Estimated by a model fitted to DFT

formula & theory & remark & result \\
\hline
FePt(100)/GaP(110) & surrogate r2SCAN+rVV10 & this method failed a lab check: work of separation & interface separation energy 2.6 J/m² \\
Ni(100)/PdGa(111) & surrogate r2SCAN+rVV10 & - & interface separation energy 3.4 J/m² \\
Zr(0001) on Mg-terminated aluminium diboride-type MgB$_2$(0001) & surrogate r2SCAN+rVV10 & this method has passed no lab check, and failed one on pairs that react & work of interfacial separation per unit area 2.6 J/m² \\
P4/nmm LaCuOSe(102) on Immm LiC(101) & surrogate r2SCAN+rVV10 & - & interface separation energy 0.9 J/m² \\
BAs(100)/Ag$_3$PS$_4$(100) & surrogate r2SCAN+rVV10 & - & interface separation energy 1.4 J/m² \\
Hf$_2$Ge(101)/ScTe(10$\bar{1}$0) & surrogate r2SCAN+rVV10 & - & interface separation energy 1 J/m² \\
ThOTe(001)/ZnAl$_2$O$_4$(100) & surrogate r2SCAN+rVV10 & - & interface separation energy 1.3 J/m² \\
Cd(10$\bar{1}$1)/TiN(100) & surrogate r2SCAN+rVV10 & - & interface separation energy 1 J/m² \\